Approximate values from a learned model for possibly hypothetical materials (not calculations)

At the ML-HSE06 hybrid DFT level, the BaInMoF6(01-13) surface in P-3 (from the bulk band edges) shows an ionization potential of 5.3 eV.

At the ML-r²SCAN+rVV10 level, Ca3NiTe16W4 in Cmce shows a bulk modulus of 30 GPa.